Estimated by a model fitted to DFT

cubic Cu$_3$Au (110) with a hexagonal Mg (0001) overlayer was studied in estimated r2SCAN+rVV10, where its work per unit area to separate the interface into two free surfaces equals 2.3 J/m2.
Within estimated r2SCAN+rVV10, hexagonal TiB$_2$ (10-12) with a cubic Pd$_3$Sn (110) overlayer is found to have a work per unit area to separate the interface into two free surfaces of 3.9 J/m2.
cubic SrTiO$_3$ (110) with a bcc W (110) overlayer was studied in estimated r2SCAN+rVV10 (remark: this method failed a lab check: work of separation), where its work per unit area to separate the interface into two free surfaces equals 2 J/m2.
Within estimated r2SCAN+rVV10, cubic LuS (100) with a ZrSi2-type HfGe$_2$ (001) overlayer is found to have a work per unit area to separate the interface into two free surfaces of 1.7 J/m2.
Within estimated r2SCAN+rVV10, fcc Ni (111) with a fcc Cu (100) overlayer is found to have a work per unit area to separate the interface into two free surfaces of 3.8 J/m2.
Zr (0001) on a LaInO$_3$ (001) substrate was studied in estimated r2SCAN+rVV10 (remark: this method failed a lab check: a work of adhesion's change between two substrates), where its reversible work per unit area to separate the interface into two free surfaces equals 3.9 J/m2.
cubic Ir (100) with a trigonal IrGe$_4$ (0001) overlayer was studied in estimated r2SCAN+rVV10, where its work per unit area to separate the interface into two free surfaces equals 4.2 J/m2.
orthorhombic InS (101) with an ilmenite-type CaSnO$_3$ (01-12) overlayer was studied in estimated r2SCAN+rVV10, where its work per unit area to separate the interface into two free surfaces equals 1 J/m2.